Machine-learning estimates, not calculations

Crystal, System, Theory, Binding energy (Fermi level at the valence band's top) [eV]
4H-SiC, nearest-neighbour pair of interstitial Li and the Be interstitial, surrogate HSE06, -0.54